# Output of a DFT surrogate for real and hypothetical materials (not calculations)

[ML-r2SCAN with HSE06's shift] a-(La2O3)0.568(Y2O3)0.234(SrO)0.198 (remark: a learned potential made the glass; this method failed a lab check): estimated Tauc gap = 4.86 eV
[ML-r2SCAN with HSE06's shift] a-(TiO2)0.817(Bi2O3)0.183 (remark: a learned potential made the glass; this method failed a lab check): estimated Tauc gap = 3.68 eV
[ML-r2SCAN with HSE06's shift] amorphous Ni50Na21B15Al14 oxide (remark: a learned potential made the glass; this method failed a lab check): estimated Tauc gap = 4.21 eV
[ML-r2SCAN with HSE06's shift] a-Ge34Sb18Se48 (at.%) (remark: a learned potential made the glass; this method failed a lab check): estimated Tauc gap = 0.79 eV
[ML-r2SCAN with HSE06's shift] a-(Y2O3)0.512(GeO2)0.425(La2O3)0.063 (remark: a learned potential made the glass; this method failed a lab check): estimated Tauc gap = 5.14 eV
[ML-r2SCAN with HSE06's shift] amorphous Si63Al32Co5 oxide (remark: a learned potential made the glass; this method failed a lab check): estimated Tauc gap = 5.34 eV
[ML-r2SCAN with HSE06's shift] a-Ge22Te37Se41 (at.%) (remark: a learned potential made the glass; this method failed a lab check): estimated Tauc gap = 1.03 eV
[ML-r2SCAN with HSE06's shift] a-Sr22As13Te14S51 (at.%) (remark: a learned potential made the glass; this method failed a lab check): estimated Tauc gap = 1.81 eV